# Estimates from a network trained on simulations (not first-principles results)

Calculations on K2Na4Si2S7 (P21) with ML-r2SCAN yield an estimated minimum direct band gap of 3.76 eV.

With ML-HSE06, we obtain for C₁₅H₁₆N₂O₃ (P1̄) an estimated minimum direct band gap of 3.42 eV.

With ML-HSE06, we obtain for Mg₃Hf₂TiN₆ (C2/m) an estimated minimum direct band gap of 2.45 eV.

With ML-r2SCAN+U, we obtain for HgCr₂(As₂O₇)₂ (P6̄) an estimated minimum direct band gap of 1.86 eV.